Properties predicted by machine learning for possibly hypothetical materials (not simulated directly).

ML-r2SCAN with HSE06 band edges run on orthorhombic BiScO4 (Cmmm), H_i (remark: further charges may be stable) finished: (+1/0) level relative to the valence band maximum = 1.7 eV
ML-hybrid DFT (HSE06) run on tetragonal Sm2Hf2SeSO5 (I4/mmm), Hf_Sm (remark: further charges may be stable; 4f levels left out) finished: (+1/0) level relative to the valence band maximum = 2.7 eV
ML-hybrid DFT (HSE06) run on triclinic CsRbMg2Cd6As6 (P-1), Cd_Mg (remark: further charges may be stable) finished: (+1/0) level relative to the valence band maximum = 0.0 eV
ML-hybrid DFT (HSE06) run on monoclinic CsHgGaSe3 (C2/c), Sm_Ga (remark: further charges may be stable; 4f levels left out) finished: (+1/0) level relative to the valence band maximum = 0.3 eV
ML-hybrid DFT (HSE06) run on monoclinic NaGaW2O8 (P2/c), N_O (remark: further charges may be stable) finished: (+1/0) level relative to the valence band maximum = 1.8 eV
ML-hybrid DFT (HSE06) run on triclinic Li8Ta2O9 (P-1), Co_Li (remark: further charges may be stable) finished: (+1/0) level relative to the valence band maximum = 4.3 eV
ML-r2SCAN+rVV10 with HSE06 band edges run on monoclinic Cu2CdGeTe2Se2 (C2), Mg_Cu (remark: further charges may be stable) finished: (+1/0) level relative to the valence band maximum = 0.8 eV
ML-r2SCAN with HSE06 band edges run on monoclinic ScNbO4 (C2/c), O_i (remark: further charges may be stable) finished: (+1/0) level relative to the valence band maximum = 1.1 eV
ML-r2SCAN with HSE06 band edges run on triclinic GaAl3O6 (P-1), As_Ga (remark: further charges may be stable) finished: (+1/0) level relative to the valence band maximum = 3.2 eV
ML-r2SCAN+rVV10 with HSE06 band edges run on Ba2CaAl2P4 (C2/m), Si on Al's site (remark: further charges may be stable) finished: (+1/0) level relative to the valence band maximum = 1.0 eV
ML-hybrid DFT (HSE06) run on Sr2ZnPtO5 (Cmc21), Pt on Zn's site (remark: further charges may be stable) finished: (+1/0) level relative to the valence band maximum = 1.5 eV
ML-r2SCAN with HSE06 band edges run on monoclinic Na4Pt3TiO8 (C2/m), F_O (remark: further charges may be stable) finished: (+1/0) level relative to the valence band maximum = 1.1 eV